Values estimated by a neural network for materials that may not exist.

ML hafnium diselenide contacted by ruthenium aluminide (110) / ML-r²SCAN+rVV10 with HSE06 band edges (remark: this method failed a lab check) / Φ$_{Bn}$ 0.3 eV
ML titanium trisulfide contacted by bismuth(01$\bar{1}$2) / ML-r²SCAN+rVV10 with HSE06 band edges (remark: this method failed a lab check) / Φ$_{Bn}$ 0.2 eV
ML tin monoxide contacted by aluminum(110) / ML-r²SCAN+rVV10 with HSE06 band edges (remark: this method failed a lab check) / Φ$_{Bn}$ 1.6 eV
ML molybdenum disulfide contacted by niobium disulfide / ML-r²SCAN+rVV10 with HSE06 band edges (remark: this method failed a lab check) / Φ$_{Bn}$ 1.7 eV